Estimated by a model fitted to DFT

{"compound": "gallium nitride (GaN)", "system": "Mo_Ga-Naᵢ associate", "method": "estimated HSE06", "remark": "shallow levels aren't counted", "(+/0) defect level above the top of the valence band [eV]": 3.05}
{"compound": "tungstenite (WS₂)", "space_group": "P6₃/mmc, No. 194", "system": "Be_W-P_W associate", "method": "surrogate HSE06", "remark": "shallow levels aren't counted", "(-/2-) defect level above the top of the valence band [eV]": 0.76}
{"compound": "zinc selenide (ZnSe)", "system": "Feᵢ-Nᵢ associate", "method": "ML-HSE06", "binding energy (> 0 is attractive) for (Feᵢ–Nᵢ)• from Feᵢ• + Nᵢ× [eV]": 1.25}
{"compound": "gallium phosphide (GaP)", "system": "migration of the manganese interstitial, q = +2", "method": "ML-estimated r2SCAN", "migration barrier [eV]": 0.84}
{"compound": "aluminum nitride (AlN)", "system": "migration of the rhenium interstitial, q = 0", "method": "ML-predicted r2SCAN", "migration barrier [eV]": 1.59}
{"compound": "zinc-blende Si₀.₅Ge₀.₅", "system": "C_Si-Ga_Ge associate, an ordered alloy", "method": "ML-predicted HSE06", "binding energy (> 0 is attractive) for (C_Si–Ga_Ge)′ from C_Si× + Ga_Ge′ [eV]": 0.24}
{"compound": "cubic BAs", "space_group": "F-43m", "system": "magnesium incorporated on the boron sublattice neighboring zinc incorporated on the boron sublattice", "method": "surrogate HSE06", "binding energy (> 0 is attractive) for neutral defects [eV]": 0.73}
{"compound": "indium phosphide (InP)", "system": "Zr_In-Zr_In associate", "method": "surrogate HSE06", "binding energy (> 0 is attractive) for (Zr_In–Zr_In)•• from Zr_In• + Zr_In• [eV]": -0.29}
{"compound": "ordered Hf₀.₅Zr₀.₅O₂", "space_group": "Pc, No. 7", "system": "Y_Zr-Naᵢ associate, an ordered alloy", "method": "ML-predicted HSE06", "binding energy (> 0 is attractive) for (Y_Zr–Naᵢ)• from Y_Zr× + Naᵢ• [eV]": 0.11}
{"compound": "Si", "system": "Sb_Si-Se_Si associate", "method": "surrogate HSE06", "remark": "shallow levels aren't counted", "(2+/+) defect level above the top of the valence band [eV]": 0.02}
{"compound": "4H-SiC", "system": "Zn_C-Fᵢ associate", "method": "estimated HSE06", "binding energy (> 0 is attractive) for (Zn_C–Fᵢ)•• from Zn_C• + Fᵢ• [eV]": 1.52}
{"compound": "h-BN", "space_group": "P63/mmc", "system": "Li on B's site next to W on B's site", "method": "surrogate HSE06", "binding energy (> 0 is attractive) for Fermi energy at the valence band edge [eV]": 1.12}
{"compound": "baddeleyite (ZrO₂)", "system": "Ga_O-Sc_Zr associate", "method": "ML-predicted HSE06", "binding energy (> 0 is attractive) for (Ga_O–Sc_Zr)•••• from Ga_O••••• + Sc_Zr′ [eV]": 1.66}
{"compound": "hexagonal La₂O₃", "space_group": "P3̄m1, No. 164", "system": "migration of the phosphorus interstitial, q = +1", "method": "ML-estimated r2SCAN", "migration barrier [eV]": 1.23}
{"compound": "2H-MoS₂", "system": "La_Mo-O_S associate", "method": "ML-predicted HSE06", "remark": "shallow levels aren't counted", "(+/0) defect level above the top of the valence band [eV]": 0.09}
{"compound": "gallium arsenide (GaAs)", "system": "In_Ga-Ta_Ga associate", "method": "ML-HSE06", "remark": "shallow levels aren't counted", "(+/0) defect level above the top of the valence band [eV]": 0.94}